To the reader: each result here is what a machine-learned model estimates the named functional would give, not a calculation or measurement. Some random noise has been added.

Using ML-predicted r2SCAN, we find that the segregation energy for WSi2 on Ge(110) with the Ag interstitial at the interface (remark: an idealized interface) is -1.7 eV.
In the ML-predicted r2SCAN description of the Co interstitial at the interface of Nb3Ge on Si(111) (remark: an idealized interface), the best-site segregation energy is -2.4 eV.
Using ML-predicted r2SCAN, we find that the interfacial dopant segregation energy for one Mg atom in place of a host Si atom placed at the YAu-on-Si(110) interface (remark: an idealized interface) is -3.2 eV.
Note on B occupying one Si site at the plane of contact between amorphous Zr0.9Al0.1O1.95 and Si(001) (remark: an idealized interface; a learned potential made the glass): dopant segregation energy with ML-predicted r2SCAN is -0.60 eV.
The entry for the PtSn/Si(111) heterointerface hosting an extra Fe atom between lattice sites (remark: an idealized interface) records the ML-predicted r2SCAN interface segregation energy as about -1.8 eV.
For the best-site segregation energy for the Al_i defect at the boundary between Si(001) and a film of amorphous TiO2 (remark: an idealized interface; a learned potential made the glass), the ML-predicted r2SCAN value is -3.4 eV.
